Calculated results with some random noise added

* 4H-SiC, B on C's site next to interstitial F: approximate HSE06 +1/0 ionization level above the VBM 0.48 eV
* HfO2 (Pca21), Sr-on-Hf substitution immediately neighbouring the H interstitial: approximate HSE06 (remark: the host may rearrange around Sr_Hf–H_i(+1)) binding energy of the complex formed via Sr_Hf(0) + H_i(+1) → Sr_Hf–H_i(+1) 0.3 eV